According to ML-r2SCAN+rVV10, Rb2Cl [P-3m1] has a dip position in the reflection spectrum of 503 nm.

At the ML-r2SCAN level, O2AlSi2 [P-1] shows a dip position in the reflection spectrum of 500 nm.

According to ML-r2SCAN, BaPtAuIn [R3m] has a dip position in the reflection spectrum of 441 nm.

At the ML-r2SCAN level, Pd5Cu4In [P4/mmm] shows a dip position in the reflection spectrum of 498 nm.

According to ML-r2SCAN, CaTiRh [P-62m] has a dip position in the reflection spectrum of 490 nm.

At the ML-r2SCAN+rVV10 level, BaSrAuRh [R3m] shows a dip position in the reflection spectrum of 581 nm.

At the ML-r2SCAN level, LiHgPb2 [R-3m] shows a dip position in the reflection spectrum of 573 nm.

At the ML-r2SCAN level, Te6Fe3O2N [C2/m] shows a dip position in the reflection spectrum of 527 nm.